Al with Ir in solid solution (400 K) by ML-r²SCAN → Gibbs free energy of grain boundary segregation -0.6 eV
β-Al1.5Ga0.5O3/β-Al0.5In0.5GaO3 interface, (−201) orientation, at the in-plane lattice constant of β-AlGaO3 by an ML model of a dielectric-dependent hybrid with spin–orbit coupling (remark: this method failed a lab check) → valence-band edge of β-Al1.5Ga0.5O3 above that of β-Al0.5In0.5GaO3 -0.9 eV
PdHf3 (space group Cmcm, #63) by ML-r²SCAN → intraband plasma frequency 2.6 eV
perovskite Ti3AlN(100) on tetragonal Pb2ZrTiO6(110) [perovskite (100)] by ML-r2SCAN+rVV10 with HSE06 band edges (remark: this method failed a lab check) → n-type barrier height 0.5 eV
Cd2Ti9Hf3C6N2 (space group Cmcm, #63) by ML-r²SCAN → E_f -1.0 eV atom⁻¹
HfSi (0 1 0) (space group Cmcm, #63) by ML-r²SCAN → surface energy γ 2.0 J/m^2
ZnY6Se5 (space group C2/m, #12) by ML-HSE → estimated E_gap 0.0 eV
a-Y0.73Si0.17Zr0.1O0.65N0.65 by ML-r²SCAN (remark: a learned potential made the glass) → zero-frequency dielectric constant 20
FeAl2 (space group Fd-3m) by ML-r²SCAN → intraband plasma frequency 1.5 eV
Pt4CdZnRb4O12 (space group P2_1/c, #14) by ML-r²SCAN → effective mass of electrons 4 m₀
InAs0.5P0.5/Zn0.5625Cd0.25Mg0.1875Te on ZnTe(001) by ML-HSE06 with spin–orbit coupling (remark: this method failed a lab check) → valence-band edge of InAs0.5P0.5 above that of Zn0.5625Cd0.25Mg0.1875Te 0.0 eV
Ca2ZrNbO6 (space group R-3) by ML-r2SCAN+rVV10, from the Fermi surface → average unscreened plasma frequency 2.7 eV